Throughout this document, values are a machine-learned model's estimates of what the named functional would produce, not calculations or measurements. Some random noise has been added.

The ML-HSE06 value of the neutral-interstitial binding energy for nickel at an interstitial site added to a vacant site bordered by four N in substitutional positions in Ge is 0.30 eV.
The relaxed work of adhesion that ML-r2SCAN+rVV10 assigns to the Pb(001)/Si-ended Mo3Si(110) junction incorporating 3/4 ML of carbon (remark: this method has passed no lab check, and failed one on pairs that react) is 1.2 J m⁻².
Here the total cluster binding energy for the vacancy-dopant cluster InGaV in diamond cubic Si (Fd-3m) (remark: all defects neutral) is given by ML-HSE06 as about 3.7 eV.
Checked the ML-r2SCAN+rVV10 relaxed work of separation (cost per unit area of detaching the film, with the impurity on the more favourable face) for the Ru(0001)/BaSO4(100) boundary decorated with 3.2 atoms of chlorine per square nanometre (remark: this method failed a lab check: a work of adhesion's change between two substrates) and got 0.6 J m⁻².
The ML-HSE06 result for the binding energy for neutral pair from neutral constituents (positive means attraction) of the (Co_Ge + Ta_i) complex in zinc-blende Si0.5Ge0.5 (an ordered alloy) is 2.22 eV.
The interstitial-to-cluster binding energy for the complex formed when boron at an interstitial site joins a monovacancy with four Bi substituted in its first shell in diamond cubic silicon (Fd-3m, #227) (remark: all defects neutral), according to ML-HSE06, is about 2.5 eV.
This section concerns Ni2B(112) coated with NiAl(110), with 5.3 fluorine atoms per square nanometre at the boundary (remark: not checked against measurements), whose relaxed work of separation in ML-r2SCAN is 1.5 J m⁻².
When one chromium atom in an interstitial position at the plane of contact between TiRh3 and SiGe(110) (remark: an idealized interface) is treated with ML-r2SCAN, the segregation energy (best interface site versus semiconductor bulk, negative values favour pile-up) is -1.61 eV.
In this work, the pairing energy (> 0 is attractive) for neutral defects for F substituting for O paired with an O self-interstitial (F_O–O_i) in ceria (CeO2) at the ML-HSE06 level is about 1.91 eV.
We consider the O_Si–Fe_i center in elemental silicon-I, for which the ML-HSE06 E_bind (positive = bound) for neutral pair from neutral constituents is about 1.9 eV.
With ML-r2SCAN, the interface segregation energy for interstitial boron at the junction of Sb (arsenic type) and Si(001) (remark: an idealized interface) is -2.4 eV.
This section concerns the NiAl(110)-on-VB(101) interface carrying 4.4e14 atoms/cm² of fluorine (remark: not checked against measurements), whose relaxed interfacial work of separation in ML-r2SCAN is 1.9 J m⁻².
The ML-HSE06 binding energy (positive if they attract) (between neutral defects) for the germanium-vacancy pair (Ge(W)–V(Se)) in 2H-WSe₂ is 1.0 eV.
Q: What is the ML-HSE06 defect-pair binding energy (all species neutral, positive for attraction) for monolayer MoS2 with an adsorbed molybdenum atom sitting right next to substitutional tin on the Mo site? A: 2.8 eV.
The value we adopt for the ML-HSE06 E_bind (neutral pair from neutral constituents, positive means attraction) of the iron-fluorine pair (Fe_i–F_O) in wurtzite BeO (P6_3mc, hexagonal) is about 0.40 eV.
We report the ML-HSE06 E_bind (neutral pair from neutral constituents, positive if bound) for the Zn_i–Ni_i center in 4H-silicon carbide as 1.5 eV.
ML-r2SCAN segregation energy (energy change on moving the dopant from inside the semiconductor to its most stable interface site) for an interstitial lithium atom at the Si(111) face beneath a layer of Yb3Ge5 (AlB2 type with ordered vacancies) (remark: an idealized interface): about -0.1 eV.
Within ML-HSE06, the pair binding energy for the nearest-neighbour pair of an added aluminum atom on top of the layer and an adsorbed palladium atom in monolayer WSe2 (remark: all defects neutral) comes to 2.2 eV.
